Machine-learning estimates, not calculations

## tetragonal SrTiO3, silicon–zinc defect pair (Si_Ti–Zn_Sr)
estimated HSE results
binding energy (positive if they attract) (Fermi level at the host's own trapped hole's level): 0.12 eV

## rutile (TiO2), germanium–vacancy defect pair (Ge_Ti–V_Ti)
surrogate HSE results
remark: shallow levels aren't counted
transition level above valence band (0/-4): 1.09 eV

## sinoite (Si2N2O), nitrogen–nickel defect pair (N_O–Ni_i)
ML-estimated HSE results
binding energy (positive if they attract) (N_O(-1) + Ni_i(-2) → N_O–Ni_i(-3)): -0.63 eV

## cubic Y2O3, calcium–selenium defect pair (Ca_Y–Se_O)
surrogate HSE results
remark: shallow levels aren't counted
transition level above valence band (0/-1): 1.88 eV

## ZrO2 in P42/nmc, Sc migration by the vacancy mechanism, tetragonal, on Zr's site, paired with a vacancy of Zr, charge -5
ML-predicted r²SCAN results
migration barrier: 2.97 eV

## AlN, arsenic–sodium defect pair (As_N–Na_Al)
ML-estimated HSE results
binding energy (positive if they attract) (As_N(0) + Na_Al(-1) → As_N–Na_Al(-1)): 1.39 eV

## corundum (Al2O3), rhenium–fluorine defect pair (Re_Al–F_i)
surrogate HSE results
remark: shallow levels aren't counted
transition level above valence band (+2/+1): 1.52 eV

## BN in F-43m, Ge migration by the interstitial mechanism, zinc-blende, charge +2
surrogate r²SCAN results
migration barrier: 2.78 eV

## 4H-SiC in P63mc, Te on C's site next to interstitial vanadium (V, which isn't a vacancy)
ML-predicted HSE results
binding energy (positive if they attract) (Te_C(+2) + vanadium_i(0) → Te_C–vanadium_i(+2)): 0.57 eV

## α-quartz GeO2, boron–lanthanum defect pair (B_Ge–La_Ge)
ML-HSE results
binding energy (positive if they attract) (B_Ge(-1) + La_Ge(0) → B_Ge–La_Ge(-1)): 1.4 eV

## wurtzite ZnO in P63mc, C on Zn's site next to a vacancy of O
ML-estimated HSE results
binding energy (positive if they attract) (Fermi level at mid-gap): -0.02 eV

## bixbyite Sc2O3, cobalt hopping between interstitial positions, q = +2
ML-predicted r²SCAN results
migration barrier: 1.53 eV

## zinc-blende GaP in F-43m, Al on Ga's site next to La on Ga's site
ML-estimated HSE results
binding energy (positive if they attract) (Fermi level at mid-gap): 0.06 eV

## zinc-blende ZnS in F-43m, vacancy–potassium defect pair (V_S–K_i)
surrogate HSE results
binding energy (positive if they attract) (Fermi level at the valence band's top): -0.5 eV

## beta-Si3N4, iron–silicon defect pair (Fe_Si–Si_N)
surrogate HSE results
binding energy (positive if they attract) (Fermi level at the valence band's top): 4.08 eV

## Ge, bismuth–tellurium defect pair (Bi_Ge–Te_Ge)
ML-estimated HSE results
binding energy (positive if they attract) (Bi_Ge(+1) + Te_Ge(+2) + 2 e⁻ → Bi_Ge–Te_Ge(+1)): 0.33 eV

## rutile SnO2, indium hopping between interstitial positions, q = +1
ML-estimated r²SCAN results
migration barrier: 0.61 eV

## wurtzite GaN in P63mc, P on Ga's site next to interstitial N
estimated HSE results
binding energy (positive if they attract) (P_Ga(0) + N_i(-1) → P_Ga–N_i(-1)): 2.53 eV

## GaAs, germanium–potassium defect pair (Ge_Ga–K_i)
ML-estimated HSE results
binding energy (positive if they attract) (between neutral defects): -0.06 eV

## beta-Ga2O3 in C2/m, chromium–oxygen defect pair (Cr_i–O_i)
ML-estimated HSE results
binding energy (positive if they attract) (Cr_i(+2) + O_i(+1) → Cr_i–O_i(+3)): 0.19 eV

## monoclinic HfO2, barium–carbon defect pair (Ba_Hf–C_i)
ML-HSE results
binding energy (positive if they attract) (between neutral defects): 4.68 eV

## 2H-MoS2 in P6_3/mmc, pair made of a sulfur monovacancy and the vanadium interstitial
ML-estimated HSE results
binding energy (positive if they attract) (v_S(-1) + vanadium_i(+2) → v_S–vanadium_i(+1)): 2.12 eV

## CaF2 in Fm-3m, cadmium–tin defect pair (Cd_Ca–Sn_Ca)
ML-estimated HSE results
binding energy (positive if they attract) (Cd_Ca(0) + Sn_Ca(+2) → Cd_Ca–Sn_Ca(+2)): 0.27 eV

## diamond (C), boron–bismuth defect pair (B_C–Bi_C)
ML-estimated HSE results
binding energy (positive if they attract) (B_C(-1) + Bi_C(-1) → B_C–Bi_C(-2)): -0.85 eV